Surrogate-model predictions

WC-type tantalum mononitride (P6̄m2, #187), diffusion of N-site Cu via N vacancies by ML-predicted r²SCAN => migration barrier 4.59 eV
bulk 2H-molybdenum disulphide (P6₃/mmc, #194), Ru hopping between interstitial positions, neutral by estimated r²SCAN => migration barrier 1.31 eV
diamond-cubic carbon (Fd3̄m, #227), Sc hopping between interstitial positions, +1 charge state by surrogate HSE06 => migration barrier 2.23 eV
CdTe (F-43m), vanadium migration by the interstitial mechanism, zinc-blende, charge 0 by ML-predicted r²SCAN => migration barrier 0.79 eV
zinc-blende ZnS (F4̄3m, #216), diffusion of Zn-site W via Zn vacancies, -1 charge state by ML-r²SCAN => migration barrier 1.92 eV
YF3 (Pnma), I migration by the interstitial mechanism, orthorhombic, charge -1 by ML-predicted r²SCAN => migration barrier 0.89 eV
zinc-blende indium(III) phosphide (F4̄3m, #216), diffusion of In-site C via In vacancies, -2 charge state by ML-r²SCAN => migration barrier 3.1 eV
corundum aluminum oxide (R3̄c, #167), diffusion of O-site As via O vacancies, -1 charge state by ML-predicted r²SCAN => migration barrier 4.71 eV
hexagonal lanthana (P3̄m1, #164), diffusion of O-site Se via O vacancies, -2 charge state by ML-predicted HSE06 => migration barrier 3.17 eV
zinc-blende boron arsenide (F4̄3m, #216), diffusion of B-site Mo via B vacancies, +3 charge state by estimated HSE06 => migration barrier 3.89 eV
MgO (Fm-3m), Mn migration by the interstitial mechanism, rock-salt, charge 0 by ML-predicted r²SCAN => migration barrier 0.29 eV
LiTaO3 (R3c), Si migration by the interstitial mechanism, rhombohedral, charge 0 by surrogate r²SCAN => migration barrier 0.99 eV